Crystal; Symmetry; Theory; Incompressibility [GPa]
Mn16Bi6As3Pd8; C2/m; ML-r2SCAN meta-GGA; 79
PbZnO4; Pbca; ML-r2SCAN meta-GGA; 120
ZrV3TcB16; Pmmm; ML-r2SCAN meta-GGA; 267
SrMnPtSi2; I-4m2; ML-r2SCAN meta-GGA; 94
Mn8Co15InGe8; F-43m; ML-r2SCAN meta-GGA; 198
CuNiTe2; P-3m1; ML-r2SCAN meta-GGA; 84
LaBi3W2O12; P4/nnc; ML-r2SCAN meta-GGA; 95
SrAg2HfF8; Pmmm; ML-r2SCAN meta-GGA; 75
Sr5Ca2Zr3P2; Cmmm; ML-r2SCAN meta-GGA; 26
Ti4IrAl; C2/m; ML-r2SCAN meta-GGA; 150
MgGaAg; Cmcm; ML-r2SCAN meta-GGA; 71
Na3GdP2; P21/c; ML-r2SCAN+rVV10; 39
CsMgMn6CdSb5; Cmcm; ML-r2SCAN meta-GGA; 26
PtIr2Te6; C2/m; ML-r2SCAN+rVV10; 79
EuGaBi5Sb3; P4/mmm; ML-r2SCAN+rVV10; 45
SrCaSnWO6; P1; ML-r2SCAN+U; 79
Sr3In5; P63/mmc; ML-r2SCAN meta-GGA; 37
Sc6Ga12PdPt3Rh2; Pc; ML-r2SCAN meta-GGA; 122
ZrPdAg; P63/mmc; ML-r2SCAN meta-GGA; 141
Cd2ZnTe3; Imm2; ML-r2SCAN meta-GGA; 43
Au2PdIn; F-43m; ML-r2SCAN meta-GGA; 141
W2MoN5; Pc; ML-r2SCAN meta-GGA; 321
Pd5AuBi4; P-1; ML-r2SCAN meta-GGA; 99
ThSc2Mg; P4/mmm; ML-r2SCAN meta-GGA; 50
NaSr2SiO4F; P21/m; ML-r2SCAN meta-GGA; 84
Be7HgPo8; C2; ML-DFT (PBEsol); 48
Ba3MgSi8; Amm2; ML-r2SCAN meta-GGA; 47
La10Zr9Sn6P3N20; I4mm; ML-r2SCAN meta-GGA; 118
Y3Ni8Ag; R3m; ML-r2SCAN meta-GGA; 138
LaAsTe; Pnma; ML-r2SCAN meta-GGA; 59
Y3IrAl3Si2; P-62m; ML-r2SCAN meta-GGA; 107
Pd3As4S2; C2; ML-r2SCAN+rVV10; 90